Rough figures, taken from calculations and perturbed at random

{"compound": "wurtzite GaN", "space_group": "P63mc", "system": "B on Ga's site next to Sc on Ga's site", "method": "approximate DFT-HSE06", "E_b ((B_Ga-Sc_Ga)[0] formed from B_Ga[0] + Sc_Ga[0], isolated defects minus complex) [eV]": -0.12}
{"compound": "zinc-blende gallium arsenide", "system": "v_Ga-Li_i pair", "method": "approximate DFT-HSE06", "remark": "the atom fills the vacancy; v_Ga can rearrange into a lower defect", "E_b ((v_Ga-Li_i)[-2] formed from v_Ga[-3] + Li_i[+1], isolated defects minus complex) [eV]": 2.13}
{"compound": "bixbyite In2O3", "space_group": "Ia-3", "system": "Ga on In's site next to Hf on In's site", "method": "approximate DFT-HSE06", "E_b (Fermi level at the conduction band minimum, isolated defects minus complex) [eV]": -0.19}
{"compound": "diamond cubic silicon", "system": "B_Si-v_Si pair", "method": "approximate DFT-HSE06", "E_b ((B_Si-v_Si)[-1] formed from B_Si[-1] + v_Si[0], isolated defects minus complex) [eV]": 0.38}
{"compound": "zinc-blende AlAs", "space_group": "F-43m", "system": "Si on Al's site next to Si on Al's site", "method": "approximate DFT-HSE06", "E_b ((Si_Al-Si_Al)[+2] formed from Si_Al[+1] + Si_Al[+1], isolated defects minus complex) [eV]": -0.42}
{"compound": "zinc-blende cadmium telluride", "system": "Na_Cd-v_Te pair", "method": "approximate DFT-HSE06", "E_b (neutral pair from neutral constituents, isolated defects minus complex) [eV]": 1.76}
{"compound": "hafnium oxide", "space_group": "Pca21", "system": "Mg_Hf-Mg_Hf pair", "method": "approximate DFT-HSE06", "remark": "the host may rearrange around Mg_Hf–Mg_Hf(0); the host may rearrange around Mg_Hf(0)", "E_b (neutral pair from neutral constituents, isolated defects minus complex) [eV]": 1.63}
{"compound": "β-silicon nitride", "space_group": "P63/m", "system": "Al_Si-B_Si pair", "method": "approximate DFT-HSE06", "E_b ((Al_Si-B_Si)[-2] formed from Al_Si[-1] + B_Si[-1], isolated defects minus complex) [eV]": -0.47}
{"compound": "diamond-cubic germanium", "space_group": "Fd-3m", "system": "v_Ge-v_Ge pair", "method": "approximate DFT-HSE06", "remark": "v_Ge–v_Ge(0) may not be converged", "E_b (neutral pair from neutral constituents, isolated defects minus complex) [eV]": 1.95}
{"compound": "2H-WS2", "space_group": "P63/mmc", "system": "Mo on W's site next to a vacancy of W", "method": "approximate DFT-HSE06", "E_b ((Mo_W-v_W)[0] formed from Mo_W[0] + v_W[0], isolated defects minus complex) [eV]": -0.24}
{"compound": "low quartz (silica)", "system": "C_Si-v_Si pair", "method": "approximate DFT-HSE06", "remark": "C_Si–v_Si(0) may not be converged; C_Si–v_Si can rearrange into a lower defect", "E_b ((C_Si-v_Si)[0] formed from C_Si[0] + v_Si[0], isolated defects minus complex) [eV]": 0.71}
{"compound": "HZO", "space_group": "Pc", "system": "Al_Hf-Ta_Hf pair, chemically ordered alloy", "method": "approximate DFT-HSE06", "E_b ((Al_Hf-Ta_Hf)[+1] formed from Al_Hf[0] + Ta_Hf[+1], isolated defects minus complex) [eV]": -0.08}
{"compound": "alpha-alumina", "system": "C_O-Y_Al pair", "method": "approximate DFT-HSE06", "E_b ((C_O-Y_Al)[-1] formed from C_O[-1] + Y_Al[0], isolated defects minus complex) [eV]": -0.04}
{"compound": "wurtzite beryllium oxide", "system": "Li_Be-Li_Be pair", "method": "approximate DFT-HSE06", "E_b ((Li_Be-Li_Be)[+1] formed from Li_Be[0] + Li_Be[+1], isolated defects minus complex) [eV]": 0.4}
{"compound": "magnesium oxide", "space_group": "Fm-3m", "system": "N_O-v_Mg pair", "method": "approximate DFT-HSE06", "remark": "N_O–v_Mg can rearrange into a lower defect", "E_b ((N_O-v_Mg)[-3] formed from N_O[-1] + v_Mg[-2], isolated defects minus complex) [eV]": -1.71}
{"compound": "sinoite (disilicon dinitride oxide)", "system": "O_N-v_N pair", "method": "approximate DFT-HSE06", "remark": "v_N(0) can rearrange into a lower defect; v_N can rearrange into a lower defect", "E_b (Fermi level in the middle of the gap, isolated defects minus complex) [eV]": 2.04}
{"compound": "2H-tungsten diselenide", "system": "N_Se-H_i pair", "method": "approximate DFT-HSE06", "E_b (Fermi level at the valence band maximum, isolated defects minus complex) [eV]": 1.91}
{"compound": "monoclinic zirconia", "space_group": "P21/c", "system": "Ca_Zr-Si_Zr pair", "method": "approximate DFT-HSE06", "E_b ((Ca_Zr-Si_Zr)[-2] formed from Ca_Zr[-2] + Si_Zr[0], isolated defects minus complex) [eV]": 0.42}
{"compound": "3C-silicon carbide", "system": "B_Si-C_Si pair", "method": "approximate DFT-HSE06", "E_b ((B_Si-C_Si)[0] formed from B_Si[0] + C_Si[0], isolated defects minus complex) [eV]": 0.56}
{"compound": "wurtzite zinc oxide", "system": "Si_Zn-v_Zn pair", "method": "approximate DFT-HSE06", "E_b (neutral pair from neutral constituents, isolated defects minus complex) [eV]": 5.41}
{"compound": "β-Ga2O3", "space_group": "C2/m", "system": "C on O's site next to Ca on Ga's site", "method": "approximate DFT-HSE06", "remark": "the host may rearrange around C_O–Ca_Ga(+1); the host may rearrange around C_O(+2)", "E_b ((C_O-Ca_Ga)[+1] formed from C_O[+2] + Ca_Ga[-1], isolated defects minus complex) [eV]": 1.48}
{"compound": "zinc-blende ZnSe", "system": "H_i-H_i pair", "method": "approximate DFT-HSE06", "E_b (Fermi level at the valence band maximum, isolated defects minus complex) [eV]": -0.07}
{"compound": "rutile TiO2", "space_group": "P42/mnm", "system": "Nb on Ti's site next to a vacancy of O", "method": "approximate DFT-HSE06", "remark": "sensitive to the host's soft mode; Nb_Ti–v_O(+3) may not be converged", "E_b ((Nb_Ti-v_O)[+3] formed from Nb_Ti[+1] + v_O[+2], isolated defects minus complex) [eV]": -0.53}
{"compound": "tetragonal rutile tin dioxide", "system": "Ga_Sn-Nb_Sn pair", "method": "approximate DFT-HSE06", "E_b (Fermi level in the middle of the gap, isolated defects minus complex) [eV]": 0.88}